Cu3Au (111) bonded to Ga-ended Ti2GaC (0001) (211 MAX structure) by ML-r²SCAN+rVV10 (remark: this method failed a lab check) => work of separation 2.87 J/m²